* Ag₂LiSbSeTe₃ (space group P2₁2₁2₁): ML-DFT-r2SCAN electronic dielectric permittivity εel (r2SCAN meta-GGA) 10
* monolayer MoSSe (Se side down) on PdBi2: ML-r²SCAN+rVV10 unrelaxed work of adhesion 0.4 J/m^2
* ZnBeSi2N4 (space group I-4), Al on Zn's site: ML-DFT-HSE06 (remark: further charges may be stable) (-/0) CTL above the VBM 4.8 eV
* Ba(110)/NaF(110) (rock salt structure): ML-r²SCAN+rVV10 (remark: this method failed a lab check) work of separation W_sep 0.6 J/m^2
* amorphous 34.6ZnO-29.1GeO₂-24.6SnO₂-11.7In₂O₃ (mol%): ML-DFT-r2SCAN (remark: a learned potential made the glass) static dielectric constant ε0 13
* In₀.₇₅Ga₀.₂₅As₀.₁₈₇₅P₀.₈₁₂₅/InP heterojunction, coherently strained to (001)-oriented InP: ML-HSE06+SOC (remark: this method failed a lab check) Ev(In₀.₇₅Ga₀.₂₅As₀.₁₈₇₅P₀.₈₁₂₅) - Ev(InP) 0.2 eV
* In₀.₆₈₇₅Ga₀.₃₁₂₅As₀.₅₆₂₅Sb₀.₄₃₇₅/AlₓGa₁₋ₓSb (x = 0.1875) heterojunction, coherently strained to (001)-oriented GaAs₀.₈₇₅Sb₀.₁₂₅: ML-HSE06+SOC (remark: this method failed a lab check) Ev(In₀.₆₈₇₅Ga₀.₃₁₂₅As₀.₅₆₂₅Sb₀.₄₃₇₅) - Ev(Al₀.₁₈₇₅Ga₀.₈₁₂₅Sb) -0.2 eV
* amorphous 56SrO-19P₂O₅-25TiO₂ (mol%): ML-r²SCAN+rVV10 (remark: a learned potential made the glass) elastic modulus (E) 58 GPa
* CdS₁₋ₓSeₓ (x = 0.5625)/MgSe₁₋ₓTeₓ (x = 0.0625) heterojunction, coherently strained to (001)-oriented GaSb: ML-HSE06+SOC (remark: this method failed a lab check) Ev(CdS₀.₄₃₇₅Se₀.₅₆₂₅) - Ev(MgSe₀.₉₃₇₅Te₀.₀₆₂₅) 0.3 eV
* CeCoInCl6 (space group Pnn2): ML-r²SCAN+U+rVV10 hole mass 6 m0
* Zn₂Ag₃Ca₃ (space group Cmcm), (010) surface: ML-DFT-r2SCAN vacuum work function 2.9 eV
* Nb₂SrO₆ (space group R32), (011̄5) surface: ML-DFT-r2SCAN ionization energy 6.9 eV
* Lu2ZrO5 (space group P-1), (211) surface: ML-DFT-r2SCAN surface energy 1.1 J/m^2
* single-layer WSe₂/Cr(100) interface: ML-r²SCAN+rVV10 unrelaxed work of adhesion 1.6 J/m^2
* Sc₂Zn₂O₅ (space group P6̄2c): ML-DFT-r2SCAN static relative permittivity 15
* amorphous S₄₆Y₁₄Se₄₀: ML-r²SCAN+rVV10 (remark: a learned potential made the glass) elastic modulus (E) 18 GPa
* ordered K₂Te₀.₅S₀.₅ (space group P4/mmm): ML-r²SCAN+rVV10 hole mass 7 m0
* HgZnK₄I₆Cl₂ (space group I4̄): ML-r²SCAN+rVV10 estimated energy band gap 2.5 eV
* FeCo2Ag3S6 (space group Aem2): ML-HSEsol enthalpy of formation -0.4 eV/atom
* Sn₆Y (space group R3m): ML-DFT-r2SCAN electrical resistivity at 300 K 43 uOhm cm
* Ra4V3Cr8BrO24 (space group P-1), (111) surface: an ML model of the study of adsorption in HSE06 (starting from r²SCAN's structures) HSE06 ΔE_ads(H) -1.2 eV
* β-Ga₂O₃(100) covered by Zr₂Ni: ML-DFT-r2SCAN specific interfacial energy -4.0 J/m^2
* PtMn₂Y₂SrBa₂S₁₀ (space group C2/m): ML-r²SCAN and HSE06 static relative permittivity 17
* Sn(100)/MgCN₂(112̄0) stack, fit 2: ML-r²SCAN+rVV10 (remark: this method failed a lab check) work of separation W_sep 0.4 J/m^2